Surrogate-model predictions

compound	theory	remark	ideal work of separation [J/m²]
Cu₃Au(111)/MoN(101̄1) (δ-MoN type)	ML-r2SCAN+rVV10	this method has passed no lab check, and failed one on pairs that react	2.76
Fm-3m Fe3Al(100) on Fm-3m Pb(100)	ML-r2SCAN+rVV10	-	1.98
CuPd(110)/CeO₂(110) (fluorite type)	ML-r2SCAN+rVV10	this method failed a lab check: a work of adhesion's change between two substrates	1.55
PtCoO₂(011̄2) [R3̄m] on SrZrN₂(101̄4) [R3̄m]	ML-r2SCAN+rVV10	this method failed a lab check: work of separation	1.39